Estimates, from a fitted model

# ML-estimated energy gap [eV]
Cs2SnBr2.2Cl3.8 (Fm-3m) is 3.84
Sr2As1.59Sb0.41S5 is 1.99
AsK<sub>3</sub>Se<sub>4</sub> is 2.10
Br<sub>4</sub>Cs<sub>2</sub>I<sub>2</sub>S is 1.92
Ba6TeO5 is 3.19
La2PbCuSe5 is 1.19
Bi<sub>1.92</sub>Sb<sub>0.08</sub>S<sub>3</sub> is 1.27
K<sub>4</sub>Ti<sub>0.8</sub>Ge<sub>0.2</sub>O<sub>4</sub> is 3.76
tetragonal Cd<sub>2</sub>Hg<sub>2</sub>Te<sub>5</sub>Zn (I-4m2, No. 119) is 0.73
HgNa<sub>2</sub>S<sub>6</sub>Sn<sub>2</sub> is 2.57
Lu<sub>0.12</sub>Nd<sub>0.88</sub>VO<sub>4</sub> is 3.59
H<sub>4</sub>MoNaO<sub>6</sub>Rb is 4.40
Ga<sub>4</sub>N<sub>5</sub>S<sub>2.7</sub>Se<sub>0.3</sub>Cl<sub>3</sub> is 2.97
CsCuS<sub>3</sub>Tb is 1.89
Ba2Si3Pd is 0.41
K2In3AgO6 is 2.83